Estimated by a model fitted to DFT

With estimated r²SCAN+rVV10, we obtain for ScPtSb(100) deposited on TiPtSn(100) an interfacial work of separation of 3.03 J m⁻².
Calculations on Pm-3m ScRh3(100) on P-6m2 TaN(11-20) with estimated r²SCAN+rVV10 yield an interfacial work of separation of 4.34 J m⁻².
With estimated r²SCAN+rVV10, we obtain for a Cu(001)/ZrO₂(110) (polar orthorhombic hafnia structure) stack (remark: this method failed a lab check: a work of adhesion's change between two substrates) an interfacial work of separation of 1.45 J m⁻².
Calculations on Al(110) deposited on ScGe(001) with estimated r²SCAN+rVV10 yield an interfacial work of separation of 1.65 J m⁻².
Calculations on a K(110)/Al-ended Nb₂AlC(0001) (211 MAX structure) stack with estimated r²SCAN+rVV10 (remark: this method has passed no lab check, and failed one on pairs that react) yield an interfacial work of separation of 0.93 J m⁻².
Calculations on Fd-3m C(111) on Pnma Ca2Sn(100) with estimated r²SCAN+rVV10 yield an interfacial work of separation of 1.88 J m⁻².
With estimated r²SCAN+rVV10, we obtain for Fd-3m LaPt2(110) on P213 PdGa(110) an interfacial work of separation of 2.93 J m⁻².
With estimated r²SCAN+rVV10, we obtain for I4/mmm Ba3In2O6(001) on F-43m ZnSe(110) an interfacial work of separation of 0.49 J m⁻².
With estimated r²SCAN+rVV10, we obtain for Ti₅Se₄(100) deposited on Fe(110) an interfacial work of separation of 2.3 J m⁻².
Calculations on Zr(0001) deposited on NdPt₂(100) with estimated r²SCAN+rVV10 yield an interfacial work of separation of 3.9 J m⁻².
With estimated r²SCAN+rVV10, we obtain for BeTe(111)A deposited on K₂PdCl₄(100) an interfacial work of separation of 0.21 J m⁻².
With estimated r²SCAN+rVV10, we obtain for BeSe(110) deposited on KNO₃(112̄0) an interfacial work of separation of 0.49 J m⁻².